hexagonal BaW3N6 (space group P6_3/mcm) was studied in ML-r2SCAN+rVV10, where its formation energy equals -0.51 eV/atom.

Within ML-r2SCAN+U, CoP4O12 (space group P-1) is found to have a formation energy of -2.01 eV/atom.

Sc4ZnIn7Pd33Au28 (space group P4/nmm) was studied in ML-r²SCAN, where its formation energy equals -0.43 eV/atom.

monoclinic Mg2TaCu3Ni5Au8 (space group P2/m) was studied in ML-r²SCAN, where its formation energy equals -0.17 eV/atom.

Within ML-r²SCAN, monoclinic Dy3Rh7Si4 (space group C2/m) is found to have a formation energy of -1.09 eV/atom.

Within ML-r²SCAN, cubic InTm3N4 (space group Pm-3m) is found to have a formation energy of -1.55 eV/atom.

monoclinic Ca3Mg8AlPt5 (space group C2/m) was studied in ML-r²SCAN, where its formation energy equals -0.71 eV/atom.

Within ML-r²SCAN, X1-Lu2SiO5 is found to have a formation energy of -3.60 eV/atom.

rhombohedral Co4ZnSi3 (space group R3) was studied in ML-r²SCAN, where its formation energy equals -0.33 eV/atom.

Within ML-r²SCAN, Cd2Sn3O8 (space group P4332) is found to have a formation energy of -1.63 eV/atom.

Zr4RhPt (space group I422) was studied in ML-r²SCAN, where its formation energy equals -0.70 eV/atom.

cubic Ca2Mg2OF6 (space group Fd-3m) was studied in ML-r²SCAN, where its formation energy equals -3.80 eV/atom.